Values estimated by a neural network

ML-HSE06 on a learned potential's paths run on Zr6Ti2Sb2O19 (R3), O migration by the vacancy mechanism, charge: -2, path: the easiest finished: migration barrier = 0.83 eV
an ML model of a learned potential run on amorphous Si96Mg4 oxide finished: mass density (ρ) = 2.19 g/cm^3
ML-GGA-PBEsol run on Pd₃Co₄ (Immm, orthorhombic) finished: resistivity ρ at 300 K = 3.28 micro-ohm cm
ML-r2SCAN+rVV10 run on melt-quenched amorphous boron silicon oxynitride (Si/(B+Si) = 0.5, N/(N+O) = 0.11) (remark: a learned potential made the glass) finished: energy of formation = -2.52 eV atom⁻¹
ML-r2SCAN+rVV10 run on Ag₄SrBr₆ (I4̄2m, tetragonal) finished: electron band mass = 0.31 m0
ML-r²SCAN run on Al₄Cu₃LiTe₈ (P4̄, tetragonal) finished: estimated VBM–CBM gap = 1.79 eV
ML-r²SCAN run on Sc₃PdGe₂In₃ (Cmmm, orthorhombic) finished: bulk modulus = 90 GPa
ML-r²SCAN run on ZnRh₅ (P4/mmm, tetragonal) finished: enthalpy of formation = -0.08 eV atom⁻¹
ML-r²SCAN run on CoZrSb (Pnma, orthorhombic), V_Sb⁰, Sb-rich regime finished: energy of formation = 3.76 eV
an ML model of a learned potential run on melt-quenched amorphous silicon aluminum oxynitride (Al/(Si+Al) = 0.03, N/(N+O) = 0.31) finished: mass density (ρ) = 2.54 g/cm^3
ML-r²SCAN run on Ga₂HgSe₂ (R3̄m, rhombohedral) finished: average LTC at 300 K excluding isotope scattering, from r2SCAN Boltzmann transport calculations = 4.1 W/m-K
ML-r2SCAN+rVV10 run on WSi₂(001) [I4/mmm]/CaS(100) [Fm3̄m] interface, fit 2 (remark: this method failed a lab check) finished: work per unit area to separate the interface into two free surfaces = 0.76 J/m2
ML-r²SCAN run on ZrOs contact to SiGe(100) finished: specific interfacial energy = 0.71 J/m2
ML-r²SCAN run on CrB contact to O-terminated diamond(110) finished: specific interfacial energy = -0.69 J/m2
ML-HSE06 with spin-orbit coupling where it matters, averaged at 300 K, over all directions run on ZnAlGeN3 (C222) finished: average hole effective mass (HSE06) = 1.24 m0
ML-r2SCAN+rVV10 run on Ni₅SiP (P4/mmm, tetragonal), V_P⁰, P-rich regime finished: energy of formation = 3.14 eV
ML-r2SCAN+rVV10 run on bilayer P₂Te₃ (space group 2) (remark: this method failed a lab check) finished: energy per unit area required to separate the layers = 0.329 J/m2
ML-r²SCAN run on Sr6GaCo2Ag9Ir6 (P-1) finished: shear elastic modulus = 29.7 GPa
ML-r2SCAN with HSE06 band edges run on IrGe on AlGaN2(10-10) (remark: this method failed a lab check) finished: barrier height ΦBn = 1.95 eV
ML-r2SCAN with HSE06 band edges run on C49-TiSi2 on AlGaN2(0001) (remark: this method failed a lab check) finished: barrier height ΦBn = 1.27 eV
ML-r2SCAN+rVV10 run on InP (indium monophosphide) (F4̄3m, cubic), V_In⁰, In-rich regime finished: energy of formation = 4.62 eV
ML-r2SCAN+rVV10 with HSE06 band edges run on Cu₃Au(111)–BaWO₄(001) interface finished: barrier height ΦBn = 2.30 eV
ML-r2SCAN with HSE06 band edges run on IrSn contact to AlGaSb₂(001) (remark: this method failed a lab check) finished: barrier height ΦBn = 0.46 eV
ML-r2SCAN+rVV10 with HSE06 band edges run on CuPd(110)–MgF₂(110) interface finished: barrier height ΦBn = 3.24 eV
ML-r2SCAN+rVV10 run on V₂AlC(0001) [P6₃/mmc]/CuI(110) [F4̄3m] interface (remark: this method failed a lab check) finished: work per unit area to separate the interface into two free surfaces = 2.10 J/m2
ML-r²SCAN run on Re6RhNi (Pmm2), (001) surface finished: specific surface energy = 2.84 J/m2
ML-r2SCAN+rVV10 with HSE06 band edges run on Pd(111)–Ca-terminated CaSnO₃(010) interface finished: barrier height ΦBn = 1.22 eV
ML-r²SCAN run on Mg₃Ag (Pm3̄m, cubic), (110)-oriented surface finished: work function Φ = 3.80 eV
ML-GGA-PBEsol run on Bi₄Au₂Ba (Cmmm, orthorhombic), (021)-oriented surface finished: work function Φ = 3.79 eV
ML-r2SCAN with HSE06 band edges run on BiZn₂O₄ (I4/mmm, tetragonal), Zn_Bi, in the growth limit that most favours this defect (remark: further charges may be stable) finished: defect formation energy at mid-gap = 1.28 eV
ML-r2SCAN, quasi-harmonic to first order run on In₈Ir₁₆HfTi₇ (Fm3̄m, cubic) finished: mean linear thermal expansion coefficient at 300 K from r2SCAN = 8.9 ppm/K
ML-r²SCAN run on NbTa₂Sb (P4₂/mmc, tetragonal) finished: estimated VBM–CBM gap = 0.00 eV